# Surrogate-model predictions for materials that may not exist (not simulated directly)

junction between Al0.875Ga0.125Sb and In0.1875Ga0.8125Sb, coherently strained to (001)-oriented InAs0.6875P0.3125 by ML-HSE06 with spin–orbit coupling (remark: this method failed a lab check) → barrier height for electrons going from Al0.875Ga0.125Sb to In0.1875Ga0.8125Sb -0.35 eV
In0.3125Al0.6875P/In0.25Ga0.75As0.6875P0.3125 on InAs(001) by ML-HSE06 with spin–orbit coupling (remark: this method failed a lab check) → barrier height for electrons going from In0.3125Al0.6875P to In0.25Ga0.75As0.6875P0.3125 -0.39 eV
junction between InAs and In0.375Ga0.625As, coherently strained to (001)-oriented Al0.5Ga0.5As0.25Sb0.75 by ML-HSE06 with spin–orbit coupling (remark: this method failed a lab check) → barrier height for electrons going from InAs to In0.375Ga0.625As 0.12 eV
junction between Al0.75Ga0.25As and In0.0625Al0.3125Ga0.625P, coherently strained to (001)-oriented In0.3125Al0.6875P by ML-HSE06 with spin–orbit coupling (remark: this method failed a lab check) → barrier height for electrons going from Al0.75Ga0.25As to In0.0625Al0.3125Ga0.625P -0.12 eV
Si0.78125Ge0.21875/Si0.59375Ge0.28125Sn0.125 on Si0.75Ge0.25(001) by ML-HSE06 with spin–orbit coupling (remark: this method failed a lab check) → barrier height for electrons going from Si0.78125Ge0.21875 to Si0.59375Ge0.28125Sn0.125 0.05 eV
junction between In0.125Al0.3125Ga0.5625As and In0.25Al0.75As0.25P0.75, coherently strained to (001)-oriented In0.875Al0.125As by ML-HSE06 with spin–orbit coupling (remark: this method failed a lab check) → barrier height for electrons going from In0.125Al0.3125Ga0.5625As to In0.25Al0.75As0.25P0.75 0.18 eV
junction between In0.1875Ga0.8125As0.25Sb0.75 and In0.0625Al0.9375As0.5Sb0.5, coherently strained to (001)-oriented InAs by ML-HSE06 with spin–orbit coupling (remark: this method failed a lab check) → barrier height for electrons going from In0.1875Ga0.8125As0.25Sb0.75 to In0.0625Al0.9375As0.5Sb0.5 0.50 eV
MgS0.4375Se0.5625/GaSb on InAs(001) by ML-HSE06 with spin–orbit coupling (remark: this method failed a lab check) → barrier height for electrons going from MgS0.4375Se0.5625 to GaSb -0.28 eV